Surrogate-model predictions

[ML-r2SCAN+rVV10] film of R-3m RbLuO2(10-14) on Cmcm La3TaO7(110): work of separation per unit area = 1.2 J m⁻²
[ML-r2SCAN+rVV10] film of I4/mmm Mn2Au(001) on Im-3m Ta(110): work of separation per unit area = 4.1 J m⁻²
[ML-r2SCAN+rVV10] film of F-43m InAs(100) on I4/mmm Ba2ZrO4(001): work of separation per unit area = 0.9 J m⁻²
[ML-r2SCAN+rVV10] film of P6_3/mcm Sc5Si3(0001) on Fm-3m Ca(111): work of separation per unit area = 1.7 J m⁻²
[ML-r2SCAN+rVV10] film of Pca2_1 ZrO2(100) on Fm-3m LuN(100): work of separation per unit area = 1.7 J m⁻²
[ML-r2SCAN+rVV10] R-3m RbNdS2(10-14) on Cmc21 BaMgF4(010): work of separation per unit area = 0.7 J m⁻²
[ML-r2SCAN+rVV10] film of P-4m2 AlInAs2(001) [zincblende (100)] on Fd-3m MgAl2O4(100): work of separation per unit area = 1.3 J m⁻²
[ML-r2SCAN+rVV10] film of Pm-3m ThRh3(100) on Fm-3m Co(100): work of separation per unit area = 4.7 J m⁻²
[ML-r2SCAN+rVV10] film of R-3m NaLuS2(0001) on Fm-3m CaF2(111): work of separation per unit area = 0.4 J m⁻²
[ML-r2SCAN+rVV10] film of P6/mmm YbSi2(10-11) on Pna2_1 ZnCl2(100) (remark: this method failed a lab check: work of separation): work of separation per unit area = 1 J m⁻²
[ML-r2SCAN+rVV10] film of Pm-3m Pd3Sn(100) on Pmmn Cu3Al(021): work of separation per unit area = 3.4 J m⁻²
[ML-r2SCAN+rVV10] film of Pnma TiB(001) on P2_1/m HfSe3(10-1) (remark: this method failed a lab check: work of separation): work of separation per unit area = 2.8 J m⁻²
[ML-r2SCAN+rVV10] P4/nmm ThOTe(001) on Pa-3 RuSe2(100): work of separation per unit area = 1.1 J m⁻²
[ML-r2SCAN+rVV10] film of Pm-3m PrMg(100) on P6_3/mmc PtSn(10-10): work of separation per unit area = 2.6 J m⁻²
[ML-r2SCAN+rVV10] film of Fm-3m LuS(100) on Pm-3m Sr3BiN(110) (remark: this method failed a lab check: work of separation): work of separation per unit area = 0.5 J m⁻²
[ML-r2SCAN+rVV10] film of P6_3/mmc Hf(0001) on Pnma CsPbBr3(010) (remark: this method failed a lab check: work of separation): work of separation per unit area = 1.9 J m⁻²